Estimates for ideal, clean interfaces

When cubic Cu₂O(110) with a tetragonal Hf₅Te₄(100) overlayer is calculated with surrogate r2SCAN+rVV10 (remark: this method failed a lab check: work of separation), the separation work is 1.32 J/m².

When an Ir(111) coating on Nb-terminated NbB₂(0001) is calculated with surrogate r2SCAN+rVV10 (remark: this method has passed no lab check, and failed one on pairs that react), the ideal work of separation (W_sep) is 6.34 J/m².

When cubic SiGe(110) with a cubic Pd₃Sn(110) overlayer is calculated with surrogate r2SCAN+rVV10 (remark: this method failed a lab check: work of separation), the separation work is 3.05 J/m².

We ran surrogate r2SCAN+rVV10 on Fm-3m LuS(100) on R-3m YOF(0001) (remark: this method failed a lab check: work of separation) and found that its separation work is 0.86 J/m².

We ran surrogate r2SCAN+rVV10 on I4/mmm Bi2O2Se(101) on Pnma YCuS2(100) and found that its separation work is 0.89 J/m².

We ran surrogate r2SCAN+rVV10 on cubic GaSb(100) with a tetragonal IrO₂(110) overlayer (remark: this method failed a lab check: work of separation) and found that its separation work is 2.01 J/m².

We ran surrogate r2SCAN+rVV10 on rhombohedral PdCoO₂(0001) with an orthorhombic IrGe(001) overlayer and found that its separation work is 4.01 J/m².

When Pm-3n Nb3Au(100) on Cmcm NiB(010) is calculated with surrogate r2SCAN+rVV10, the separation work is 3.55 J/m².

When cubic TaRuSb(110) with a cubic Cu(100) overlayer is calculated with surrogate r2SCAN+rVV10 (remark: this method failed a lab check: work of separation), the separation work is 3.18 J/m².

We ran surrogate r2SCAN+rVV10 on I4/mmm WSi2(001) on Fm-3m LiI(100) (remark: this method failed a lab check: work of separation) and found that its separation work is 0.31 J/m².

When I41md NbAs(001) on P63/mmc Hf2S(0001) is calculated with surrogate r2SCAN+rVV10, the separation work is 4.39 J/m².

We ran surrogate r2SCAN+rVV10 on orthorhombic InS(100) with a cubic CdS(100) overlayer and found that its separation work is 0.24 J/m².

We ran surrogate r2SCAN+rVV10 on tetragonal Gd₂BiO₂(001) with a cubic Au(100) overlayer and found that its separation work is 2.7 J/m².

We ran surrogate r2SCAN+rVV10 on tetragonal InGaAs₂(112) [zincblende (110)] with a cubic Ag(111) overlayer (remark: this method failed a lab check: work of separation) and found that its separation work is 1.14 J/m².

When hexagonal Cr₂AlC(0001) with a cubic ScAl₃(111) overlayer is calculated with surrogate r2SCAN+rVV10, the separation work is 4.72 J/m².

We ran surrogate r2SCAN+rVV10 on orthorhombic BaCl₂(100) with a cubic TaN(100) overlayer (remark: this method failed a lab check: work of separation) and found that its separation work is 0.63 J/m².